Estimated by a model fitted to DFT

Task: estimate the surrogate HSE06 result for a tungsten–lithium defect pair (W_Hf–Li_Hf) in monoclinic HfO2 (remark: shallow levels aren't counted).
Answer: transition level above valence band (-1/-2) 3.61 eV

Q: What does ML-predicted r2SCAN give for Mg migration by the vacancy mechanism in Ag (Fm-3m) (fcc, on Ag's site, paired with a vacancy of Ag)?
A: The migration barrier is 0.58 eV.